{"compound": "(101) tetragonal Cs10Te4Se surface", "space_group": "I4/m", "system": "from the bulk band edges", "method": "ML-r2SCAN+rVV10", "IP [eV]": 3.1}